{"compound": "cubic AgPdO₃", "space_group": "P4̄3m", "system": "(221)-oriented surface", "method": "ML-DFT (r2SCAN)", "E_surf [J/m2]": 0.97}